Calculated results with some random noise added

[approximate HSE06] baddeleyite-type hafnia, Ti_{Hf}–Ba_{Hf}: (-2/-3) charge transition level above the VBM = 4.46 eV